Learned estimates of DFT results for real and hypothetical materials:

| crystal | symmetry | system | method | remark | result |
|---|---|---|---|---|---|
| K4Na2Mg3Sn2Ge | #19 | - | ML-DFT (r2SCAN) | - | effective mass (holes) 0.86 mₑ |
| Rb2MgSiTe4 | #121 | - | ML-r²SCAN+rVV10 | - | effective mass (holes) 0.95 mₑ |
| MgZn8Si3P2N8 | P21212 | (001) surface | ML-DFT (r2SCAN) | - | ionization potential 4.26 eV |
| TlV5S8 | #8 | sulfur-on-thallium antisite defect (S_Tl), at the defect's most favorable μ limit | ML-r²SCAN+rVV10 with HSE06 band edges | further charges may be stable | E_form (EF at midgap) 1.46 eV |
| LiBa2LaTe4 | #22 | - | ML-r²SCAN+rVV10 | - | effective mass (holes) 0.81 mₑ |
| Zr3PtAl3 | #63 | - | ML-DFT (r2SCAN) | - | resistivity ρ at 300 K 52 uOhm cm |
| RbBiS2 | #166 | - | ML-r²SCAN+rVV10 | - | predicted band gap Eg 1.82 eV |
| Al0.0625Ga0.9375As0.25P0.75/AlP0.5625As0.4375, (001) orientation, at the in-plane lattice constant of GaAs | - | - | ML-HSE06+SOC | this method failed a lab check | valence band offset ΔEv (positive if lower in AlAs0.4375P0.5625) 0.52 eV |
| BaNb2O4 | #59 | - | ML-r²SCAN, with HSE06's ε∞ | - | low-frequency dielectric constant 12.4 |
| PbCdI2Br2 | C2/m | - | ML-r²SCAN+rVV10 | - | effective mass (holes) 1.26 mₑ |
| CaCN2 (calcium carbodiimide) | #166 | - | ML-hybrid DFT (HSE06) | - | predicted band gap Eg 4.87 eV |
| Zr7UNi8Te8 | #166 | - | ML-PBEsol+SOC | - | resistivity ρ at 300 K 126 uOhm cm |